Formula & Space group & Functional & Remark & Result \\
\hline
Co$_{5}$Si & C2/m & ML-r2SCAN meta-GGA & - & predicted energy gap 0.00 eV \\
Y$_{3}$Au$_{3}$Zn & Cmcm & ML-r2SCAN meta-GGA & - & formation enthalpy -0.81 eV/atom \\
Ca(BF4)2 & C2/c & ML-r2SCAN+rVV10 & - & m$_{h}$* 18.0 mₑ \\
KTa$_{3}$O$_{8}$ & P2$_{1}$/c & ML-r2SCAN meta-GGA & - & predicted energy gap 4.04 eV \\
W3Nb on amorphous ZrO2 & - & ML-r2SCAN meta-GGA & a learned potential made the glass & work per unit area to separate the interface without relaxation 3.28 J m⁻² \\
amorphous Ni75Y13Ta7W5 & - & ML-r2SCAN meta-GGA & a learned potential made the glass & ΔE$_{f}$ -0.12 eV/atom \\
RbNbV$_{4}$O$_{12}$ & Cm & ML-r2SCAN meta-GGA & - & predicted energy gap 0.22 eV \\
CuPSe$_{2}$ & P$\bar{1}$ & ML-HSE06 hybrid DFT & - & predicted energy gap 1.44 eV \\